Machine-learning estimates, not calculations

monoclinic HfO2 [P21/c], B on Hf's site next to Ca on Hf's site by estimated HSE06 => association energy (energy cost of separating the pair) for EF at midgap 0.22 eV
theta-Al₂O₃, substitutional Zr on the Al site next to substitutional P on the O site by ML-HSE06 => association energy (energy cost of separating the pair) for neutral pair from neutral constituents 3.21 eV